Cu₃CoS₄ in I4̄2m by ML-r2SCAN+rVV10 -> ρλ 14.3 ×10⁻¹⁶ Ω m²
Cu₂NiSi in P3̄m1 by ML-DFT (r2SCAN) -> ρλ 8.3 ×10⁻¹⁶ Ω m²
LiLa₃₃Fe₁₈Ge₂₂ in C2/m by ML-DFT (r2SCAN) -> ρλ 69 ×10⁻¹⁶ Ω m²
CrMn2PtN in P4/mmm by ML-DFT (r2SCAN) -> ρλ 15.5 ×10⁻¹⁶ Ω m²
FeZr₄In in Cmmm by ML-DFT (r2SCAN) -> ρλ 20.3 ×10⁻¹⁶ Ω m²
TiBi3W2 in P-3m1 by ML-DFT (r2SCAN) -> ρλ 21.4 ×10⁻¹⁶ Ω m²
Sc5AsS5 in C2/m by ML-DFT (r2SCAN) -> ρλ 22.5 ×10⁻¹⁶ Ω m²
TmTaB4 in Pbam by ML-DFT (r2SCAN) -> ρλ 33.0 ×10⁻¹⁶ Ω m²
InRhCuO6 in P-31c by ML-DFT (r2SCAN) -> ρλ 44.5 ×10⁻¹⁶ Ω m²
MnNiZn₂ in I4/mmm by ML-DFT (r2SCAN) -> ρλ 10.3 ×10⁻¹⁶ Ω m²
OPd₂Al₂ in I4/mmm by ML-DFT (r2SCAN) -> ρλ 13.7 ×10⁻¹⁶ Ω m²
La₄RhPd₃ in Pmm2 by ML-DFT (r2SCAN) -> ρλ 14.7 ×10⁻¹⁶ Ω m²
ordered RuSi₀.₈Sn₀.₂ in P4/mmm by ML-DFT (r2SCAN) -> ρλ 17.5 ×10⁻¹⁶ Ω m²
La₈Zn₆In₆Si₉Au₄ in P4/nmm by ML-DFT (r2SCAN) -> ρλ 35.2 ×10⁻¹⁶ Ω m²
Y₂Ti₄ZnSnN₂ in P4/mmm by ML-DFT (r2SCAN) -> ρλ 28.6 ×10⁻¹⁶ Ω m²
V₁₂NiAl₃ in Pmmm by ML-DFT (r2SCAN) -> ρλ 17.3 ×10⁻¹⁶ Ω m²
HfNb₂Fe₇Co₂Ni₃ in Ama2 by ML-DFT (r2SCAN) -> ρλ 19.9 ×10⁻¹⁶ Ω m²
Ta₃Mo₄Cr in P2/m by ML-DFT (r2SCAN) -> ρλ 10.0 ×10⁻¹⁶ Ω m²
Zr4Co3Rh in R-3m by ML-DFT (r2SCAN) -> ρλ 14.4 ×10⁻¹⁶ Ω m²
La2Cu3Al9 in C2/c by ML-DFT (r2SCAN) -> ρλ 26.8 ×10⁻¹⁶ Ω m²
Sc₁₀Cr₂Ni₉Ir₃ in Pnma by ML-DFT (r2SCAN) -> ρλ 29.1 ×10⁻¹⁶ Ω m²
Y₂Ga₃Si in Pmm2 by ML-DFT (r2SCAN) -> ρλ 20.3 ×10⁻¹⁶ Ω m²
Pt₉ZnIn₂ in P4/mmm by ML-DFT (r2SCAN) -> ρλ 9.6 ×10⁻¹⁶ Ω m²
Sr₂LaPd in P4/nmm by ML-DFT (r2SCAN) -> ρλ 32.0 ×10⁻¹⁶ Ω m²